Rough figures, taken from calculations and perturbed at random

Task: estimate the approximate HSE06 result for Nb at a site normally held by Zr paired with one F atom in place of a host O atom at nearest-neighbour distance in monoclinic ZrO2.
Answer: depth of the +1/0 level below the CBM 1.27 eV

Q: What does approximate HSE06 give for Ga in place of one As atom beside a Cu atom occupying a Ga site in zinc-blende GaAs (remark: Cu_Ga–Ga_As can rearrange into a lower defect)?
A: The charge transition level (-1/-2) below the conduction band minimum is 0.22 eV.

Task: estimate the approximate HSE06 result for Be on the Ga site paired with an extra, interstitial F atom in wurtzite GaN (remark: Be_Ga–F_i can rearrange into a lower defect).
Answer: -1/-2 transition level relative to the CBM (downward) 1.29 eV

Task: estimate the approximate HSE06 result for Fe at a site normally held by Ga immediately neighbouring a single Al atom replacing Ga in β-Ga2O3.
Answer: depth of the 0/-1 level below the CBM 0.3 eV

Q: What does approximate HSE06 give for the nearest-neighbour pair of the C-on-O substitution and the C-on-O substitution in α-quartz SiO2 (remark: C_O–C_O(-2) has rearranged away from the named sites; C_O–C_O(-4) may not be converged)?
A: The energy of the -2/-4 transition below the conduction band bottom is 0.11 eV.

Task: estimate the approximate HSE06 result for a N atom occupying an O site in bixbyite Sc2O3.
Answer: +2/0 thermodynamic level below the CBM 3.49 eV

Task: estimate the approximate HSE06 result for a complex of C substituting for Si and a Zn atom occupying a Si site in diamond cubic Si in Fd-3m.
Answer: ε(-1/-2) measured down from the conduction band edge 0.52 eV

Q: What does approximate HSE06 give for Ti on Hf's site next to interstitial H in HfO2 in Pca21 (remark: some electrons of Ti_Hf–H_i(-6) may be the host's own; Ti_Hf–H_i(-6) may not be converged)?
A: The charge transition level (-3/-6) below the conduction band minimum is -0.36 eV.

Q: What does approximate HSE06 give for a nearest-neighbor pair of the O vacancy and Sb at a Sn site in rutile SnO2?
A: The depth of the +3/+1 level below the CBM is 1.05 eV.

Task: estimate the approximate HSE06 result for one S atom in place of a host C atom and C substituting for Si side by side in 4H-SiC (remark: C_Si–S_C(+2) can rearrange into a lower defect; C_Si–S_C can rearrange into a lower defect).
Answer: charge transition level (+2/+1) below the conduction band minimum 1.5 eV

Q: What does approximate HSE06 give for a F_O substitution paired with zirconium in place of one lanthanum atom in A-La2O3?
A: The distance of the +1/0 level below the conduction band is 0.55 eV.

Q: What does approximate HSE06 give for a vacancy left by a missing Hf atom immediately neighbouring Si at a site normally held by Hf in Hf0.5Zr0.5O2 in hafnia's polar orthorhombic form, with Hf and Zr in alternate (001) planes (remark: the host may rearrange around Si_Hf–v_Hf(0); the host may rearrange around Si_Hf–v_Hf(-1))?
A: The 0/-1 transition level relative to the CBM (downward) is 3.78 eV.

Q: What does approximate HSE06 give for substitutional silicon on the aluminum sublattice next to silicon on the aluminum site in wurtzite AlN?
A: The energy of the +2/0 transition below the conduction band bottom is 0.86 eV.

Q: What does approximate HSE06 give for carbon on the nitrogen site next to a vacant boron site in cubic BN (remark: C_N–v_B(-3) may not be converged; C_N–v_B can rearrange into a lower defect)?
A: The energy of the -2/-3 transition below the conduction band bottom is 1.61 eV.

Q: What does approximate HSE06 give for a vacancy on the Si sublattice as a nearest neighbour of the O-on-N substitution in sinoite (Si2N2O) (remark: O_N–v_Si can rearrange into a lower defect)?
A: The E_C − ε(+1/0) is 5.84 eV.